Crystal; Space group; Theory; Average electron effective mass [mₑ]
CAs2S6; No. 146; ML-r²SCAN+rVV10, without spin-orbit coupling, over all directions; 1.2
Lu2O2(O2); No. 164; ML-r²SCAN; 1.2